Estimated by a model fitted to DFT

With surrogate hybrid DFT (HSE06), we obtain for Sr on Hf's site next to interstitial Co in monoclinic HfO2 (P21/c) (remark: shallow levels aren't counted) a trap level E_t − E_v (-/2-) of 4.52 eV.
Calculations on the fluorine-copper pair (F_O–Cu_La) in A-La2O3 with ML-predicted hybrid DFT (HSE06) yield a pair binding energy for (Cu_La–F_O)^3- from Cu_La^2- + F_O^- (positive if bound) of 0.83 eV.
With estimated DFT (r2SCAN), we obtain for the tellurium–vacancy pair moving on the oxygen sublattice in β-Ga2O3 (charge state +2) a migration barrier of 2.74 eV.
With ML-predicted hybrid DFT (HSE06), we obtain for the oxygen-lanthanum pair (O_Hf–La_Zr) in monoclinic ordered Hf0.5Zr0.5O2 (Pc) (ordered alloy) (remark: shallow levels aren't counted) an acceptor ionization energy (0/-) of 1.54 eV.
Calculations on the zinc-tin pair (Zn_Ti–Sn_Sr) in tetragonal SrTiO3 (I4/mcm) with surrogate hybrid DFT (HSE06) yield a pair binding energy for (Sn_Sr–Zn_Ti)^2- from Sn_Sr^0 + Zn_Ti^2- (positive if bound) of 0.09 eV.
Calculations on the gallium-arsenic pair (Ga_Al–As_N) in AlN with ML-predicted hybrid DFT (HSE06) (remark: shallow levels aren't counted) yield a trap level E_t − E_v (3+/2+) of 0.48 eV.
With estimated hybrid DFT (HSE06), we obtain for the rhenium-carbon pair (Re_Ga–C_Ga) in GaN (remark: shallow levels aren't counted) a trap level E_t − E_v (3+/2+) of 1.44 eV.
With ML-DFT (r2SCAN), we obtain for F migration by the interstitial mechanism in TiO2 (P42/mnm) (rutile, charge -1) a migration barrier of 0.65 eV.
With ML-predicted hybrid DFT (HSE06), we obtain for the lithium-scandium pair (Li_i–Sc_Zr) in monoclinic ZrO2 (P21/c) a pair binding energy for (Sc_Zr–Li_i)^0 from Sc_Zr^- + Li_i^+ (positive if bound) of 0.48 eV.
Calculations on the chlorine–vacancy pair moving on the silicon sublattice in fluorite-type CoSi2 with ML-DFT (r2SCAN) yield a migration barrier of 2.23 eV.
With surrogate hybrid DFT (HSE06), we obtain for the hydrogen-aluminum pair (H_i–Al_Mo) in 2H-MoS2 (P63/mmc) (remark: shallow levels aren't counted) a trap level E_t − E_v (-/2-) of 0.78 eV.
With ML-estimated hybrid DFT (HSE06), we obtain for Cl on N's site next to a vacancy of B in h-BN (P63/mmc) a pair binding energy for neutral defects (positive if bound) of 8.95 eV.
Calculations on the carbon-nitrogen pair (C_i–N_O) in α-quartz GeO2 (P3121) with ML-hybrid DFT (HSE06) yield a pair binding energy for (N_O–C_i)^+ from N_O^0 + C_i^+ (positive if bound) of 3.75 eV.
Calculations on the calcium-aluminum pair (Ca_In–Al_In) in bixbyite In2O3 (Ia-3) with estimated hybrid DFT (HSE06) (remark: shallow levels aren't counted) yield a trap level E_t − E_v (2+/+) of 0.13 eV.
Calculations on a vacancy of O next to interstitial Fe in MgO (Fm-3m) with ML-estimated hybrid DFT (HSE06) yield a pair binding energy for (Vac_O–Fe_i)^0 from Vac_O^0 + Fe_i^0 (positive if bound) of 0.94 eV.
With ML-estimated hybrid DFT (HSE06), we obtain for the beryllium-carbon pair (Be_i–C_Si) in zinc-blende Si0.5Ge0.5 (F-43m) (ordered alloy) a pair binding energy for (C_Si–Be_i)^2+ from C_Si^0 + Be_i^2+ (positive if bound) of 0.18 eV.
With ML-estimated DFT (r2SCAN), we obtain for migration of the palladium interstitial in wurtzite BeO (charge state 0) a migration barrier of 0.77 eV.
Calculations on the tin-barium pair (Sn_Ga–Ba_Ga) in GaAs with surrogate hybrid DFT (HSE06) (remark: shallow levels aren't counted) yield a trap level E_t − E_v (2+/+) of 0 eV.
Calculations on O on C's site next to Sn on Si's site in 3C-SiC (F-43m) with ML-predicted hybrid DFT (HSE06) (remark: shallow levels aren't counted) yield a trap depth E_c − E_t (2+/+) of 0.66 eV.
With estimated hybrid DFT (HSE06), we obtain for the vacancy-lithium pair (Vac_Y–Li_Y) in cubic Y2O3 a pair binding energy for neutral defects (positive if bound) of 1.8 eV.
With surrogate hybrid DFT (HSE06), we obtain for P on B's site next to Re on B's site in cubic BAs (F-43m) a pair binding energy for (P_B–Re_B)^0 from P_B^0 + Re_B^0 (positive if bound) of 0.5 eV.
Calculations on the hydrogen-carbon pair (H_i–C_In) in CuAu-I ordered In0.5Ga0.5As (P-4m2) (ordered alloy) with ML-estimated hybrid DFT (HSE06) (remark: shallow levels aren't counted) yield a trap level E_t − E_v (+/0) of 0.45 eV.
With surrogate hybrid DFT (HSE06), we obtain for the vacancy-tantalum pair (Vac_Ga–Ta_Ga) in GaP (remark: shallow levels aren't counted) an acceptor ionization energy (0/-) of 0.72 eV.
With ML-estimated hybrid DFT (HSE06), we obtain for the phosphorus-carbon pair (P_Si–C_Si) in Si a pair binding energy for neutral defects (positive if bound) of -0.09 eV.
Calculations on the fluorine-tantalum pair (F_i–Ta_Zn) in ZnSe with surrogate hybrid DFT (HSE06) yield a pair binding energy for Fermi level at the valence band maximum (positive if bound) of 0.25 eV.
Calculations on W on Al's site next to interstitial Cu in α-Al2O3 (R-3c) with ML-predicted hybrid DFT (HSE06) (remark: shallow levels aren't counted) yield a trap level E_t − E_v (2+/+) of 4.7 eV.
With ML-predicted hybrid DFT (HSE06), we obtain for migration of the indium interstitial in rhombohedral LiTaO3 (charge state +3) a migration barrier of 2.37 eV.
Calculations on Na on Cd's site next to Ti on Cd's site in zinc-blende CdTe (F-43m) with surrogate hybrid DFT (HSE06) yield a pair binding energy for (Na_Cd–Ti_Cd)^0 from Na_Cd^- + Ti_Cd^+ (positive if bound) of 0.32 eV.
Calculations on Cu on Zn's site next to P on Zn's site in wurtzite ZnO (P63mc) with ML-hybrid DFT (HSE06) yield a pair binding energy for neutral defects (positive if bound) of 0.76 eV.
Calculations on Al on Sn's site next to Si on O's site in alpha-SnO (P4/nmm) with surrogate hybrid DFT (HSE06) yield a pair binding energy for (Al_Sn–Si_O)^3+ from Al_Sn^- + Si_O^4+ (positive if bound) of 2.07 eV.
Calculations on interstitial Na next to interstitial O in alpha-quartz SiO2 (P3221) with estimated hybrid DFT (HSE06) (remark: shallow levels aren't counted) yield a trap level E_t − E_v (+/0) of 2.76 eV.
With estimated DFT (r2SCAN), we obtain for the tellurium–vacancy pair moving on the fluorine sublattice in fluorite-type CaF2 (charge state 0) a migration barrier of 2.2 eV.